ML-r2SCAN+rVV10 with HSE06 band edges gives P21/m HfS3(001) on Pbam Bi2Al4O9(100) a valence band offset Ev(HfS3) − Ev(Bi2Al4O9) of -0.81 eV.
ML-r2SCAN+rVV10 with HSE06 band edges gives HfSe3 (001) on BaSnO3 (110) a valence band offset Ev(HfSe3) − Ev(BaSnO3) of 1.85 eV.
ML-r2SCAN+rVV10 with HSE06 band edges gives Cmc21 Bi2GeO5(110) on I-42d CuGaTe2(101), fit 2 a valence band offset Ev(Bi2GeO5) − Ev(CuGaTe2) of -2.51 eV.
ML-r2SCAN+rVV10 with HSE06 band edges predicts that LiF (100) on BaZrO3 (110) has a valence band offset Ev(LiF) − Ev(BaZrO3) of -3.02 eV.
ML-r2SCAN+rVV10 with HSE06 band edges gives ZnGeP2 (110) on ScAuSn (110) a valence band offset Ev(ZnGeP2) − Ev(ScAuSn) of -0.85 eV.
ML-r2SCAN+rVV10 with HSE06 band edges predicts that C2/c BeP2(11-1) on Pn-3m SiC2N4(100) has a valence band offset Ev(BeP2) − Ev(SiC2N4) of 1.81 eV.
ML-r2SCAN+rVV10 with HSE06 band edges gives Fm-3m NaCl(100) on P2/c InNbO4(010) a valence band offset Ev(NaCl) − Ev(InNbO4) of -0.51 eV.
ML-r2SCAN+rVV10 with HSE06 band edges predicts that KBr (100) on HoNiSb (110) (remark: 4f levels left out) has a valence band offset Ev(KBr) − Ev(HoNiSb) of -4.71 eV.
ML-r2SCAN+rVV10 with HSE06 band edges predicts that ZnTe (100) on SrMg2Bi2 (0001) has a valence band offset Ev(ZnTe) − Ev(SrMg2Bi2) of -0.90 eV.
ML-r2SCAN+rVV10 with HSE06 band edges gives P42/mnm MgH2(101) on I4/mmm Sr4P2O(001) a valence band offset Ev(MgH2) − Ev(Sr4P2O) of -1.98 eV.
ML-r2SCAN+rVV10 with HSE06 band edges predicts that Xe (110) on FeSe2 (101) has a valence band offset Ev(Xe) − Ev(FeSe2) of -2.87 eV.
ML-r2SCAN+rVV10 with HSE06 band edges predicts that ZnF2 (110) on TmNiSb (110) (remark: 4f levels left out) has a valence band offset Ev(ZnF2) − Ev(TmNiSb) of -5.14 eV.
ML-r2SCAN+rVV10 with HSE06 band edges gives NdRhO3 (100) on cubic GaN (111)A (remark: 4f levels left out) a valence band offset Ev(NdRhO3) − Ev(GaN) of 0.23 eV.
ML-r2SCAN+rVV10 with HSE06 band edges gives TaVO5 (010) on InNbO4 (110) a valence band offset Ev(TaVO5) − Ev(InNbO4) of -0.17 eV.
ML-r2SCAN+rVV10 with HSE06 band edges predicts that MgIn2S4 (100) on BaSiF6 (10-10) has a valence band offset Ev(MgIn2S4) − Ev(BaSiF6) of 3.93 eV.
ML-r2SCAN+rVV10 with HSE06 band edges predicts that Cs2PtCl6 (100) on SrAl4O7 (110) has a valence band offset Ev(Cs2PtCl6) − Ev(SrAl4O7) of -0.43 eV.
ML-r2SCAN+rVV10 with HSE06 band edges predicts that rhombohedral Al2O3 (01-12) on CuInSe2 (110) has a valence band offset Ev(Al2O3) − Ev(CuInSe2) of -3.31 eV.
ML-r2SCAN+rVV10 with HSE06 band edges predicts that LaN (100) on RbBr (100) has a valence band offset Ev(LaN) − Ev(RbBr) of 3.56 eV.
ML-r2SCAN+rVV10 with HSE06 band edges predicts that Pnma LaInO3(100) on Pnma LaYO3(100) has a valence band offset Ev(LaInO3) − Ev(LaYO3) of 0.13 eV.
ML-r2SCAN+rVV10 with HSE06 band edges predicts that PbZrO3 (100) on ScAl3C3 (0001) has a valence band offset Ev(PbZrO3) − Ev(ScAl3C3) of -2.19 eV.
ML-r2SCAN+rVV10 with HSE06 band edges gives Ca2Sn (100) on PbBrF (001) a valence band offset Ev(Ca2Sn) − Ev(PbBrF) of 3.65 eV.
ML-r2SCAN+rVV10 with HSE06 band edges predicts that Zr3GeO8 (101) on Bi2O2Te (103) has a valence band offset Ev(Zr3GeO8) − Ev(Bi2O2Te) of -2.91 eV.
ML-r2SCAN+rVV10 with HSE06 band edges gives KBr (100) on Ba2ZnN2 (001) a valence band offset Ev(KBr) − Ev(Ba2ZnN2) of -3.65 eV.
ML-r2SCAN+rVV10 with HSE06 band edges gives P-4m2 InGaAs2(112) [zincblende (110)] on Fm-3m BaF2(111) a valence band offset Ev(InGaAs2) − Ev(BaF2) of 5.51 eV.